Calculated results with some random noise added

silicon, Te–vacancy pair (V_{Si}–Te_{Si})
functional: approximate DFT-HSE06
remark: the host may rearrange around v_Si(-2)
binding energy of the complex (positive if bound) for (Te_{Si}–V_{Si})′′ formed from Te_{Si}^× + V_{Si}′′: 2.89 eV

monoclinic hafnia in P21/c, N–Ta complex (N_{i}–Ta_{Hf})
functional: approximate DFT-HSE06
remark: Ta_Hf–N_i can rearrange into a lower defect; N_i can rearrange into a lower defect
binding energy of the complex (positive if bound) for (Ta_{Hf}–N_{i})^••• formed from Ta_{Hf}^• + N_{i}^••: -0.23 eV